Compound  Symmetry  System  Theory  Remark  Result
Ca2ZnFe7Cu7Ir17  P4/mmm  -  ML-PBEsol + SOC  -  intrinsic resistivity at 300 K 30.2 μΩ cm
Zr2P2Te  Pnma  -  ML-r2SCAN meta-GGA  -  predicted band-gap energy 0.00 eV
monoclinic CaSc2Te6Zr  C2/m  -  ML-r2SCAN+rVV10  -  formation energy per atom -1.41 eV/atom
monoclinic Bi12Li4S15Se5  C2/c  -  ML-r2SCAN meta-GGA  -  ion-clamped dielectric constant (r²SCAN) 12.1
Cs2LiMnSnF9  P-1  -  ML-HSE06 hybrid DFT  -  high-frequency relative permittivity 2.10
monoclinic As2Ca3KScSe2  P2/m  neutral V_Se center, Se-rich limit  ML-HSE06 hybrid DFT  -  E_form 4.97 eV
triclinic AlBiI6  P-1  -  ML-r2SCAN+rVV10  -  mh 2.43 m0
monoclinic Bi2CoF12  Cc  -  ML-HSE06 hybrid DFT  -  high-frequency relative permittivity 2.68
non-crystalline SnO2–WO3 (53 mol% SnO2, 47 mol% WO3)  -  -  ML-r2SCAN+rVV10  a learned potential made the glass  elastic modulus 67 GPa
non-crystalline SiO2–MgO–Al2O3 (54.7 mol% SiO2, 33.5 mol% MgO, 11.7 mol% Al2O3)  -  -  an ML model of a learned potential  -  ρ_mass 2.54 g cm⁻³
monoclinic CdRu3W3  Cm  -  ML-r2SCAN meta-GGA  -  bulk modulus K 256 GPa
interface of In0.125Al0.1875Ga0.6875As with AlSb0.3125P0.6875, strained to GaAs (110)  -  -  ML-HSE06 + SOC  this method failed a lab check  VBO (In0.125Al0.1875Ga0.6875As relative to AlP0.6875Sb0.3125) 0.16 eV
(3 1 0)-oriented cubic GeMnV2 surface  I23  -  ML-r2SCAN meta-GGA  -  work function φ 4.06 eV
(10-14)-oriented rhombohedral Ge2Ir3 surface  R-3c  -  ML-r2SCAN meta-GGA  -  surface formation energy 1.52 J m⁻²
monoclinic Ag2Al2SSe3  C2  Y_Ag center  ML-r2SCAN with HSE06 band edges  further charges may be stable  (0/+) CTL above the VBM 2.17 eV
(1 1 0)-oriented orthorhombic AsGa4P2Sb surface  Pmn21  from the bulk band edges  ML-r2SCAN+rVV10  -  ionization potential (IP) 4.95 eV
Ti3C2Cl2 contact to 1L-MoSe2  -  -  ML-r2SCAN+rVV10 with HSE06 band edges  this method failed a lab check  electron injection barrier 0.82 eV
(0001)-oriented rhombohedral F6PbZn surface  R-3  from the bulk band edges  ML-HSE06 hybrid DFT  -  ionization potential (IP) 11.76 eV
monoclinic Al2Cs2GeS9U  P21/m  -  ML-HSE06 hybrid DFT  -  high-frequency relative permittivity 4.23
tetragonal Fr2O2Zn  P43212  -  ML-r2SCAN meta-GGA  -  mh 5.1 m0
(1 1 -1)-oriented monoclinic B2Fe5Ga4Ge3La10 surface  C2  -  ML-r2SCAN meta-GGA  -  work function φ 2.83 eV
(2 0 1)-oriented orthorhombic Se4V3 surface  Cmmm  -  ML-r2SCAN meta-GGA  -  nitrogen adsorption energy calculated with the r²SCAN functional 0.50 eV
(1 1 0)-oriented tetragonal CdCu2S4Si surface  I-42m  from the bulk band edges  ML-HSE06 hybrid DFT  -  ionization potential (IP) 6.07 eV
non-crystalline Ga39Ge35Se26 (at.%)  -  -  ML-r2SCAN meta-GGA  a learned potential made the glass  dielectric constant κ (static) 17.8